Surrogate-model predictions

ThIr5(0001) (P6/mmm)/RbN3(001) (I4/mcm) interface | ML-estimated r2SCAN+rVV10 (remark: this method failed a lab check: work of separation) | W_sep: 0.97 J/m²
Ni(001) on IrO2(101) (rutile structure) | ML-estimated r2SCAN+rVV10 (remark: this method has passed no lab check, and failed one on pairs that react) | W_sep: 3.47 J/m²
Xe(100) (Fm-3m)/SnF3(100) (Fm-3m) interface | ML-estimated r2SCAN+rVV10 | W_sep: 0.26 J/m²
P6/mmm YSi2(10-11) on Fd-3m TiW(111) [bcc (111)] | ML-estimated r2SCAN+rVV10 | W_sep: 3.68 J/m²
Pm-3m MgAg(100) on I-42m Cu2CdGeSe4(001) | ML-estimated r2SCAN+rVV10 (remark: this method failed a lab check: work of separation) | W_sep: 1.37 J/m²
TbMg(100) (Pm-3m)/ZrN(100) (Fm-3m) interface | ML-estimated r2SCAN+rVV10 | W_sep: 2.08 J/m²
I4/mcm Mo5Ge3(110) on I-42d SiO2(100) | ML-estimated r2SCAN+rVV10 (remark: this method failed a lab check: work of separation) | W_sep: 2.55 J/m²
Pnnm CuSe2(010) on P-62m Pd2Ge(10-10) | ML-estimated r2SCAN+rVV10 | W_sep: 1.39 J/m²
Sc(0001) on BN(0001) (layered boron nitride structure) | ML-estimated r2SCAN+rVV10 (remark: this method failed its lab check) | W_sep: 0.39 J/m²
LuPd(100) (Pm-3m)/Ca3SnO(100) (Pm-3m) interface | ML-estimated r2SCAN+rVV10 (remark: this method failed a lab check: work of separation) | W_sep: 1.33 J/m²
Pm-3m LaPb3(111) on Fm-3m GeTe(111) | ML-estimated r2SCAN+rVV10 (remark: this method failed a lab check: work of separation) | W_sep: 0.86 J/m²
Zr(10-10) (P63/mmc)/Pt2Si(100) (I4/mmm) interface | ML-estimated r2SCAN+rVV10 | W_sep: 4.23 J/m²
AcH2(111) (Fm-3m)/MoSi2(110) (I4/mmm) interface | ML-estimated r2SCAN+rVV10 | W_sep: 2.05 J/m²
Pnnm CaBr2(010) on Fm-3m RbI(110) | ML-estimated r2SCAN+rVV10 | W_sep: 0.22 J/m²
Fm-3m Cu(111) on P-4m2 HgCdTe2(001) [zincblende (100)] | ML-estimated r2SCAN+rVV10 (remark: this method failed a lab check: work of separation) | W_sep: 1.1 J/m²
P63/mmc Ta2GaC(0001) on R-3c Al2O3(0001) | ML-estimated r2SCAN+rVV10 (remark: this method failed a lab check: work of separation) | W_sep: 1.46 J/m²
CdSe(11-20) (P63mc)/Ga2O3(01-12) (R-3c) interface | ML-estimated r2SCAN+rVV10 | W_sep: 0.89 J/m²
P4/nmm Ta2Se(001) on P63/mmc Zr(0001) | ML-estimated r2SCAN+rVV10 | W_sep: 1.95 J/m²
NiTe2(0001) (P-3m1)/WC(10-11) (P-6m2) interface | ML-estimated r2SCAN+rVV10 | W_sep: 2.03 J/m²
P6/mmm YCu5(10-10) on Fm-3m PbF2(111) | ML-estimated r2SCAN+rVV10 (remark: this method failed a lab check: work of separation) | W_sep: 1.38 J/m²
P-6m2 TaN(11-20) on Fm-3m Pt(111) | ML-estimated r2SCAN+rVV10 | W_sep: 4.35 J/m²
NiAl(111) (Pm-3m)/Bi2Ru2O7(111) (Fd-3m) interface | ML-estimated r2SCAN+rVV10 | W_sep: 3.09 J/m²
P63/mmc PtSn(10-10) on Pm-3m HfIr3(110) | ML-estimated r2SCAN+rVV10 | W_sep: 3.66 J/m²
TaTe2(20-1) (C2/m)/BaNiO3(10-10) (P63/mmc) interface | ML-estimated r2SCAN+rVV10 (remark: this method failed a lab check: work of separation) | W_sep: 0.36 J/m²
C2/m Y2Si2O7(110) on Pn-3m Ag2O(110) | ML-estimated r2SCAN+rVV10 | W_sep: 1.31 J/m²
YIr2(111) (Fd-3m)/VRh3(111) (Pm-3m) interface | ML-estimated r2SCAN+rVV10 | W_sep: 4.11 J/m²
Mo5Ge3(100) (I4/mcm)/Nb3Se4(10-10) (P63/m) interface | ML-estimated r2SCAN+rVV10 | W_sep: 1.67 J/m²
YB2(11-20) (P6/mmm)/WC(10-10) (P-6m2) interface | ML-estimated r2SCAN+rVV10 | W_sep: 3.77 J/m²
BaPd(111) (Cmcm)/Ag3Sn(001) (Pmmn) interface | ML-estimated r2SCAN+rVV10 | W_sep: 1.51 J/m²
Sr(001) coating on B2O3(01−11) | ML-estimated r2SCAN+rVV10 (remark: this method failed a lab check: a work of adhesion's change between two substrates) | W_sep: 0.61 J/m²
Ag(111) (Fm-3m)/Zn(0001) (P63/mmc) interface | ML-estimated r2SCAN+rVV10 | W_sep: 1.68 J/m²
B13C2(01-15) (R-3m)/PbClF(001) (P4/nmm) interface | ML-estimated r2SCAN+rVV10 (remark: this method failed a lab check: work of separation) | W_sep: 0.85 J/m²